- rhombohedral Sc₂GeS (R3̄m): ML-r2SCAN vm 3.97 km/s